Calculated results with some random noise added

HfO2 (Pca21), Sr_Hf-Y_Hf complex by approximate HSE06 (remark: the host may rearrange around Sr_Hf–Y_Hf(+2); the host may rearrange around Sr_Hf–Y_Hf(+1)) => thermodynamic +2/+1 level above the valence band 0.41 eV